Estimates for ideal, clean interfaces

With ML-estimated r2SCAN+rVV10, we obtain for Fm-3m Na2Te(111) on I-42m Cu2CdSiTe4(001) an interfacial work of separation of 0.39 J/m². With ML-estimated r2SCAN+rVV10, we obtain for tetragonal WSi₂(001) deposited on cubic SnTe(100) (remark: this method failed a lab check: work of separation) an interfacial work of separation of 1.56 J/m². With ML-estimated r2SCAN+rVV10, we obtain for hexagonal Ti₂InN(0001) deposited on SnSe(010) [Cmcm] (remark: this method failed a lab check: work of separation) an interfacial work of separation of 2.93 J/m². With ML-estimated r2SCAN+rVV10, we obtain for rhombohedral Ni₃S₂(21-31) deposited on monoclinic MoTe₂(001) an interfacial work of separation of 0.34 J/m². With ML-estimated r2SCAN+rVV10, we obtain for Pm-3m FeCo(110) on F-43m CdTe(110) (remark: this method failed a lab check: work of separation) an interfacial work of separation of 1.47 J/m². With ML-estimated r2SCAN+rVV10, we obtain for TiSi₂(111) [Fddd] deposited on monoclinic MoO₂(10-1) an interfacial work of separation of 1.68 J/m². With ML-estimated r2SCAN+rVV10, we obtain for cubic YbHg(100) deposited on hexagonal BaAl₂O₄(0001) (remark: this method failed a lab check: work of separation) an interfacial work of separation of 1.7 J/m². Calculations on cubic Ti₃InN(100) deposited on tetragonal NbIr(110) with ML-estimated r2SCAN+rVV10 yield an interfacial work of separation of 4.2 J/m².